Rough figures, taken from calculations and perturbed at random.

For a vertical PtSeTe/MoSe₂ heterostructure of monolayers (remark: this method failed a lab check: barrier for holes), we find the approximate r2SCAN+rVV10 with HSE06 band edges valence band lineup (bottom layer measured from the top layer) to be -0.6 eV.
The predicted energy of the highest-lying transition state in which the impurity atom moves for Si migration by the vacancy mechanism in Ag (Fm-3m, fcc, on Ag's site, paired with a vacancy of Ag), using approximate r²SCAN, is 0.01 eV.
We report the approximate r²SCAN energy of segregation to the interface from within AlAs for the AlAs/GaAs(001) heterojunction with an interfacial Se_As defect (1.56×10¹⁴ atoms/cm²) as 0.0 eV.
Applied to Si replacing Ga neighboring S replacing O in monoclinic Ga₂O₃ (remark: S_O–Si_Ga(+5) has rearranged away from the named sites; S_O–Si_Ga(+5) may not be converged; the host may rearrange around S_O–Si_Ga(+5)), approximate PBE0 gives the (5+/3+) level relative to the valence band maximum as 1.31 eV.
If you need the W_sep (unrelaxed) for an Al₃Be/amorphous SiO₂ stack (remark: a learned potential made the glass), approximate r²SCAN gives 1.32 J m⁻².
For migration of the Mo interstitial in diamond-cubic C (neutral) (remark: At the highest saddle the closed shell isn't the lowest electronic state), approximate r²SCAN gives the 3D migration barrier as 4.0 eV.
In the approximate r²SCAN description of N replacing O neighboring C replacing Al in alpha-Al₂O₃, the metastable (-/2-) level relative to the valence band maximum is about 4.13 eV.
Applied to a F interstitial defect neighboring Ge replacing In in bixbyite In₂O₃ (remark: Ge_In–F_i can rearrange into a lower defect; F_i can rearrange into a lower defect), approximate r²SCAN gives the E_bind (isolated defects minus complex) for (Ge_In-Fᵢ)⁺ from Ge_In⁺ + Fᵢ⁰ as about 0.6 eV.
